# Machine-learning estimates for known or invented materials (not first-principles results)

[ML-HSE06] Mn3O6H [Cm, #8]: predicted E_gap = 2.07 eV
[ML-HSEsol] In4SiTe8 [R3m]: predicted E_gap = 0.21 eV
[ML-HSE06] HfSc2MgTe6 [P-31m, #162]: predicted E_gap = 0.89 eV
[ML-HSE06] CrMnY2C6 [P2_1/c, #14]: predicted E_gap = 0.00 eV
[an ML model of an optimally tuned hybrid with spin-orbit coupling] MnMg2O3 [Cmc2_1, #36]: predicted E_gap = 4.58 eV
[ML-HSE06] Tl2B5AsS4 [P-1, #2]: predicted E_gap = 2.18 eV
[ML-HSE06] NbYS2O2 [R32, #155]: predicted E_gap = 2.63 eV
[ML-HSE06] Cs8As2Te [Immm]: predicted E_gap = 1.00 eV
[ML-HSE06] Mo4TaTe8 [F-43m, #216]: predicted E_gap = 0.46 eV
[ML-HSE06 with spin-orbit coupling] AsTeSe [P2_1/c, #14]: predicted E_gap = 0.79 eV
[ML-HSE06] AcIBrF [P2_1/m, #11]: predicted E_gap = 4.81 eV
[ML-HSE06] Hf4KGe4C2N8 [P2/m, #10]: predicted E_gap = 0.00 eV